compound & symmetry & system & theory & result \\
\hline
Hf$_{14}$Ni$_{21}$AgAu$_{8}$ & P4mm & V$_\text{Au}^{0}$ center, Au-rich chemical potentials & ML-r2SCAN & ΔE$_{f}$ 1.39 eV \\
BeCu contact on β-Ga$_{2}$O$_{3}$(001) & - & - & ML-r2SCAN & interface energy per unit area -1.75 J/m² \\